Approximate values from a learned model for known or invented materials (not calculations)

Formula, Space group, Functional, Result
CsAu3S2, P-3m1, ML-r²SCAN+rVV10 shifted to the HSE06 gap, refractive index along the c axis at 589 nm 2.40
monoclinic CaO19Sc12, "Cc, #9", ML-DFT (r2SCAN), max. thickness-mode k² 0.33 %
orthorhombic Mn2O4Zr, "Pnma, #62", ML-r²SCAN+U, average phonon frequency ⟨ω⟩ 313 1/cm
orthorhombic Sb2Sn9Sr3, "Immm, #71", ML-DFT (r2SCAN), product of resistivity and electron mean free path along the most favourable axis 18.0 ×10⁻¹⁶ Ω m²